Estimates for ideal, clean interfaces

Q: What does estimated r²SCAN+rVV10 give for an orthorhombic AlTaO₄(010)/cubic CsPbF₃(110) junction?
A: The work of separation is 1.09 J/m².

Task: estimate the estimated r²SCAN+rVV10 result for P63/mmc Ta2GaC(0001) on Pm-3m ZrRu(100).
Answer: work of separation 5.38 J/m²

Q: What does estimated r²SCAN+rVV10 give for a tetragonal Ti₅Te₄(110)/orthorhombic VB(010) junction?
A: The work of separation is 2.44 J/m².

Q: What does estimated r²SCAN+rVV10 give for a bcc W(110)/rhombohedral BaTiF₆(112̄0) junction (remark: this method failed a lab check: work of separation)?
A: The work of separation is 0.52 J/m².